Estimates, from a fitted model

# ML-estimated bulk modulus K [GPa]; ML-estimated formation enthalpy per atom [eV/atom]; ML-estimated volume per atom [Å³]; ML-estimated thermal conductivity [W m⁻¹ K⁻¹]; ML-estimated highest optical phonon frequency [cm-1]
Hf2SnIn0.6N0.4 130, -0.72, 19.3, 12.6, 441
barium tetrahydroaluminate 26, -0.27, 12.0, 3.90, 1692
Zn0.8Fe0.2Se 60, -0.76, 23, 3.77, 244
LaBi2O 56, -1.7, 27, 10.5, 309
Ho2Si4GeN6 140, -1.3, 12.8, 5.2, 929
Br2NiO6 32, -0.25, 14.0, 2.98, 911
Os0.25Au0.75 (space group P63/mmc) 210, 0.31, 16.0, 25.0, 162
Sr2Yb2MgTi4O14 170, -3.5, 11.6, 2.37, 812
Na3Ni2O7 (space group Cmcm) 64, -1.1, 11.4, 4.62, 751
Mg0.96Hg0.0294Sn0.0006Ca0.01CO3 110, -2.3, 9.5, 6.2, 1505
Pd57Fe27Ga16 160, -0.36, 14.2, 28.2, 241
EuGd3S6 80, -2.3, 23, 1.39, 335
Ti4ZnGa12 100, -0.39, 15.9, 26.8, 277
HfMoFe 180, -0.20, 15.9, 16.7, 302
MgCr2 (space group I4/mmm) 100, 0.11, 14.7, 10.0, 322
CrSiSe3 42, -0.63, 22, 1.96, 563